Surrogate-model predictions for real and hypothetical materials:

We ran ML-r2SCAN+rVV10 on I4/m Ti5Te4(110) on Fm-3m Au(111), fit 2 (remark: this method failed a lab check) and found that its work of separation is 1.22 J/m².

When the neutral V_Te defect in monoclinic LiSr₃GaSb₂Te₂ in #10 (Te-rich) is calculated with ML-r2SCANh, the formation energy is 4.54 eV.

We ran an ML model of the study of adsorption in HSE06 (starting from r2SCAN's structures) on orthorhombic TaNiBi(112) in #62 and found that its adsorption energy of H by HSE06 is -0.86 eV.

When trigonal BaAgGaF₆ in #149 is calculated with ML-r²SCAN, the formation energy is -2.97 eV per atom.